Surrogate-model predictions

* Pm-3n V<sub>3</sub>Ge(110)/Pm-3m NdHg(111): ML-r2SCAN+rVV10 work of separation 3.19 J/m²
* P6<sub>3</sub>/mmc Ti<sub>2</sub>AlN(0001)/R-3m TlBiTe<sub>2</sub>(0001): ML-r2SCAN+rVV10 (remark: this method failed a lab check: work of separation) work of separation 1.38 J/m²
* P63/mmc RhTe(10-11) on Pnma Ca2Si(001): ML-r2SCAN+rVV10 (remark: this method failed a lab check: work of separation) work of separation 1.82 J/m²
* Pm-3m TmMg(110) on P42/mnm RuO2(110): ML-r2SCAN+rVV10 work of separation 5.74 J/m²
* I4<sub>1</sub>/amd Sn(100)/Fm-3m VH<sub>2</sub>(110): ML-r2SCAN+rVV10 work of separation 1.53 J/m²
* Pm-3m RuAl(110) on R-3m SrCN2(11-20): ML-r2SCAN+rVV10 (remark: this method failed a lab check: work of separation) work of separation 0.87 J/m²
* R-3 BaSnF6(01-12) on P4/nmm AgLaOS(102): ML-r2SCAN+rVV10 work of separation 0.59 J/m²
* Fd-3m TiW(110) [bcc (110)]/Fm-3m Ag(100): ML-r2SCAN+rVV10 work of separation 3.05 J/m²
* Ce(001) deposited on orthorhombic perovskite-structured YAlO<sub>3</sub>(100): ML-r2SCAN+rVV10 (remark: this method failed a lab check: a work of adhesion's change between two substrates) work of separation 1.62 J/m²
* Fm-3m Ca(110)/P-4m2 Si<sub>3</sub>Ge(112) [diamond structure (110)]: ML-r2SCAN+rVV10 (remark: this method failed a lab check: work of separation) work of separation 2.85 J/m²
* Pm-3m YZn(100)/Fd-3m YNi<sub>2</sub>(111): ML-r2SCAN+rVV10 work of separation 3.11 J/m²
* Pa-3 ZnSe<sub>2</sub>(110)/P-3m1 SnS<sub>2</sub>(0001): ML-r2SCAN+rVV10 work of separation 0.22 J/m²
* Fe(110) deposited on HfO<sub>2</sub>(111) (baddeleyite type): ML-r2SCAN+rVV10 (remark: this method failed a lab check: a work of adhesion's change between two substrates) work of separation 1.55 J/m²
* P4/mbm Ta<sub>3</sub>B<sub>2</sub>(100)/R-3m CaGa<sub>2</sub>As<sub>2</sub>(11-20): ML-r2SCAN+rVV10 (remark: this method failed a lab check: work of separation) work of separation 2.67 J/m²
* Pm-3m TiIr3(110) on Pm-3m VIr3(100): ML-r2SCAN+rVV10 work of separation 6.01 J/m²
* Al(111) deposited on B-type pentoxide-structured Ta<sub>2</sub>O<sub>5</sub>(111): ML-r2SCAN+rVV10 (remark: this method failed a lab check: a work of adhesion's change between two substrates) work of separation 1.03 J/m²
* Fe(110) deposited on N-terminated ε-Fe2N-structured Ta<sub>2</sub>N(0001): ML-r2SCAN+rVV10 (remark: this method has passed no lab check, and failed one on pairs that react) work of separation 3.34 J/m²
* Fm-3m Rh(111)/P4<sub>1</sub>2<sub>1</sub>2 Ti<sub>5</sub>Si<sub>4</sub>(001): ML-r2SCAN+rVV10 work of separation 4.91 J/m²
* Pm-3m LaCd(100)/P4/mmm FePt(101): ML-r2SCAN+rVV10 work of separation 3.3 J/m²
* Cmcm NiB(010)/I4/mmm TiAl<sub>3</sub>(112): ML-r2SCAN+rVV10 work of separation 3.16 J/m²
* Pnma Nb<sub>2</sub>C(100)/Cmcm Nb<sub>2</sub>B<sub>3</sub>(010): ML-r2SCAN+rVV10 work of separation 4.63 J/m²
* Fm-3m VN(100)/I4/mmm Pt<sub>2</sub>Si(101): ML-r2SCAN+rVV10 work of separation 1.68 J/m²
* Fm-3m La(100)/Pm-3m TaIr<sub>3</sub>(100): ML-r2SCAN+rVV10 work of separation 4.26 J/m²
* Fm-3m Fe<sub>3</sub>Si(111)/P6<sub>3</sub>/mmc Ti<sub>3</sub>SiC<sub>2</sub>(0001): ML-r2SCAN+rVV10 work of separation 4.93 J/m²
* Imma Zn<sub>2</sub>SnO<sub>4</sub>(010) [spinel (110)]/Pn-3m Cu<sub>2</sub>O(110): ML-r2SCAN+rVV10 work of separation 1.56 J/m²
* Fm-3m Co2FeAl(111) on F-43m InP(111)B: ML-r2SCAN+rVV10 (remark: this method failed a lab check: work of separation) work of separation 3.54 J/m²
* Fm-3m Xe(110) on F-43m ScNiBi(110): ML-r2SCAN+rVV10 work of separation 0.26 J/m²
* I4<sub>1</sub>/amd Sn(100)/P4/nmm LaCuOS(101): ML-r2SCAN+rVV10 (remark: this method failed a lab check: work of separation) work of separation 0.79 J/m²
* Cmcm HfTe<sub>5</sub>(010)/I4<sub>1</sub>md TaAs(103): ML-r2SCAN+rVV10 work of separation 0.42 J/m²
* P4/mmm PdHg(110)/R-3m GeSb<sub>2</sub>Te<sub>4</sub>(0001): ML-r2SCAN+rVV10 (remark: this method failed a lab check: work of separation) work of separation 0.87 J/m²
* Cmcm Pd<sub>3</sub>S(001)/Fd-3m ZrW<sub>2</sub>(100): ML-r2SCAN+rVV10 work of separation 4.67 J/m²
* I41md TaP(101) on Pm-3m HoRh(110): ML-r2SCAN+rVV10 work of separation 3.35 J/m²